Predictions of a model fitted to DFT for real and hypothetical materials (not calculations)

We ran ML-r²SCAN+U+rVV10 and HSE06 on ZnMo2F12 in R-3 and found that its high-frequency dielectric constant is 2.51.
When InZrTaN4 in C2/m is calculated with ML-HSE06, the high-frequency dielectric constant is 8.3.
When K2Ta2Ga3Co3F30 in Cmcm is calculated with ML-r²SCAN, the high-frequency dielectric constant is 2.41.
We ran ML-HSE06 on SrMn(SO4)2 in C2/m and found that its high-frequency dielectric constant is 2.52.
We ran ML-r²SCAN+U+rVV10 and HSE06 on indium(III) bromide in C2/m and found that its high-frequency dielectric constant is 3.80.
We ran ML-HSE06 on BaTeF6 in R-3 and found that its high-frequency dielectric constant is 2.58.
When Na2MgSiSe4 in I-42m is calculated with ML-r²SCAN and r²SCAN+rVV10, the high-frequency dielectric constant is 4.89.
We ran ML-r²SCAN+U and HSE06 on FeCrO3 in Pnma and found that its high-frequency dielectric constant is 5.94.
We ran ML-r²SCAN on Li2B2W3TeO16 in P2 and found that its electronic part of the relative permittivity at the r²SCAN level is 3.99.
When In2AlP3 in Cmc2_1 is calculated with ML-HSEsol, the high-frequency dielectric constant is 8.4.
When Mg3ZnTe4 in P-43m is calculated with ML-r²SCAN, the high-frequency dielectric constant is 5.56.
When AuGeNbO5 in R-3m is calculated with ML-HSE06, the high-frequency dielectric constant is 4.65.
When Ti3In3TcO12 in R3m is calculated with ML-HSE06, the high-frequency dielectric constant is 5.76.
We ran ML-HSE06 on BiMgF5 in C2/c and found that its high-frequency dielectric constant is 2.38.
When RbHg2InS4 in I222 is calculated with ML-r²SCAN, the high-frequency dielectric constant is 5.01.
We ran ML-r²SCAN and r²SCAN+rVV10 on NaCrAgO4 in R3c and found that its high-frequency dielectric constant is 4.15.
When Rb2BaTaO3N in Pc is calculated with ML-r²SCAN, the electronic part of the relative permittivity at the r²SCAN level is 3.40.
When ZnAl2TeS3 in P1 is calculated with ML-HSE06, the high-frequency dielectric constant is 5.33.
When Mg2SnSiP4 in I-4 is calculated with ML-HSE06, the high-frequency dielectric constant is 7.69.
When gittinsite (CaZrSi2O7) is calculated with ML-HSE06, the high-frequency dielectric constant is 3.02.
We ran ML-r²SCAN+U and HSE06 on La4Mg4Fe2Co3O20 in P6_3mc and found that its high-frequency dielectric constant is 6.09.
We ran ML-HSE06 on CoAl5(BO3)6 in P-3 and found that its high-frequency dielectric constant is 3.31.
When InGa2AlS6 in C2/c is calculated with ML-r²SCAN, the high-frequency dielectric constant is 6.25.
We ran ML-r²SCAN on Ba7SrCd4O12 in P-3 and found that its electronic part of the relative permittivity at the r²SCAN level is 4.08.
We ran ML-HSE06 on sodium hexafluoroferrate in Pm and found that its high-frequency dielectric constant is 2.00.
We ran ML-r²SCANh on SrSc2(GeO3)4 in P-1 and found that its high-frequency dielectric constant is 3.19.
When Cd2BeSe3 in I4/mcm is calculated with ML-HSE06, the high-frequency dielectric constant is 6.04.
We ran ML-r²SCAN on Sn2GeO6 in P-31m and found that its high-frequency dielectric constant is 4.27.
We ran ML-r²SCAN on C8H16Au2N8Ni in C2/m and found that its electronic part of the relative permittivity at the r²SCAN level is 3.22.
When Ba4In2Te2Se5 in P4/mbm is calculated with ML-r²SCAN and r²SCAN+rVV10, the high-frequency dielectric constant is 6.25.
When Rb2NaMnO4 in P21/m is calculated with ML-HSE06, on the structure from r²SCAN+U, the high-frequency dielectric constant is 2.76.
We ran ML-HSE06 on K3Ni8AgAs4O24 in P1 and found that its high-frequency dielectric constant is 4.19.